Estimates from a network trained on simulations for known or invented materials (not simulated directly)

## R3m InSe(0001) on top of I4/mmm Ca$_{4}$Bi$_{2}$O(001)
ML-r²SCAN+rVV10 with HSE06 band edges results
VBO (InSe − Ca$_{4}$Bi$_{2}$O): -1.70 eV

## Pm-3m KTaO$_{3}$(110) on top of I23 Bi$_{12}$SiO$_{20}$(110)
ML-r²SCAN+rVV10 with HSE06 band edges results
VBO (KTaO$_{3}$ − Bi$_{12}$SiO$_{20}$): -0.92 eV

## Fm-3m MgO(100) on Pnma GeS(100), fit 3
ML-r²SCAN+rVV10 with HSE06 band edges results
VBO (MgO − GeS): -1.44 eV

## Im-3 IrSb3(110) on P-3m1 CaZn2As2(10-11)
ML-r²SCAN+rVV10 with HSE06 band edges results
VBO (IrSb$_{3}$ − CaZn$_{2}$As$_{2}$): 0.19 eV